Approximate values from a learned model for known or invented materials (not calculations)

Na2BaS2 [P-3m1] by ML-r2SCAN+rVV10 => Debye temperature of the mean phonon frequency 302 K
Ba6Zn7SnAs11 [P21] by ML-r2SCAN+rVV10 => Debye temperature of the mean phonon frequency 242 K
Ca4SmO(BO3)3 [Cm] by ML-r2SCAN => Debye temperature of the mean phonon frequency 887 K
Si3Sb2O9 [P63/m] by ML-r2SCAN+rVV10 => Debye temperature of the mean phonon frequency 900 K
ordered TmMo0.5W0.5O4F [P3] by ML-r2SCAN => Debye temperature of the mean phonon frequency 687 K
Li2ZnTeS4 [I-42m] by ML-r2SCAN => Debye temperature of the mean phonon frequency 410 K
TmP5O14 [C2/c] by ML-r2SCAN => Debye temperature of the mean phonon frequency 1045 K
RbInS3 [P21/c] by ML-r2SCAN+rVV10 => Debye temperature of the mean phonon frequency 332 K
SrGa4Se7 [Pmn21] by ML-r2SCAN => Debye temperature of the mean phonon frequency 285 K
Al4Cu9Ag3Sn3Rh [P4/mmm] by ML-r2SCAN => Debye temperature of the mean phonon frequency 293 K
Rb2PtNpO6 [I4/mmm] by ML-r2SCAN+U => Debye temperature of the mean phonon frequency 533 K
Ba3YBiSe6 [R-3c] by ML-r2SCAN+rVV10 => Debye temperature of the mean phonon frequency 208 K